According to ML-r²SCAN+rVV10, quasi-harmonic to first order, La$_2$Nb$_3$Se$_2$Te$_{10}$ (C2/m) has an α$_V$/3 at 300 K (r2SCAN) of 12.8 10⁻⁶/K.

According to ML-r2SCAN, Mg2B24C (P-4n2) has an average linear thermal expansion coefficient at 300 K of 4.1 10⁻⁶/K.

According to ML-r²SCAN+rVV10, quasi-harmonic to first order, CdSr$_2$Te$_4$Zn (I$\bar{4}$2m) has an α$_V$/3 at 300 K (r2SCAN) of 15.5 10⁻⁶/K.

At the ML-r²SCAN, quasi-harmonic to first order level, Ca$_2$Nb$_2$O$_7$ (C2/m) shows an α$_V$/3 at 300 K (r2SCAN) of 4.2 10⁻⁶/K.

At the ML-r2SCAN level, ScPd2As2 (I4/mmm) shows an average linear thermal expansion coefficient at 300 K of 16.4 10⁻⁶/K.

At the ML-r²SCAN, quasi-harmonic to first order level, B$_4$Cr$_5$SiV$_2$ (Pm) shows an α$_V$/3 at 300 K (r2SCAN) of 6.4 10⁻⁶/K.

According to ML-r2SCAN, BiSb$_2$ (Cm) has an average linear thermal expansion coefficient at 300 K of 12.4 10⁻⁶/K.

According to ML-r2SCAN, Al$_3$Ta (I4/mmm) has an average linear thermal expansion coefficient at 300 K of 8.3 10⁻⁶/K.

At the ML-r²SCAN, quasi-harmonic to first order level, BaHf7IrO16 (P1) shows an α$_V$/3 at 300 K (r2SCAN) of 6.5 10⁻⁶/K.

At the ML-r²SCAN+U level, C8H6Mn2O6S3 (P21/m) shows an average linear thermal expansion coefficient at 300 K of 18.4 10⁻⁶/K.

According to ML-r²SCAN, quasi-harmonic to first order, SrTl (Pm$\bar{3}$m) has an α$_V$/3 at 300 K (r2SCAN) of 23.3 10⁻⁶/K.

At the ML-r²SCAN, quasi-harmonic to first order level, DySc2SnSbTePt3 (P2/c) shows an α$_V$/3 at 300 K (r2SCAN) of 9.3 10⁻⁶/K.